Estimated by a model fitted to DFT

* wurtzite ZnO, first-neighbour pair formed by the Be-on-Zn substitution and C on the O sublattice: estimated HSE06 energy lowering upon pairing, Be_Zn(+1) + C_O(+4) → Be_Zn–C_O(+5) 1.43 eV
* hexagonal La2O3, Cr interstitial next to an extra, interstitial H atom: estimated HSE06 association energy for Cr_i(+1) + H_i(-1) → Cr_i–H_i(0) 0.57 eV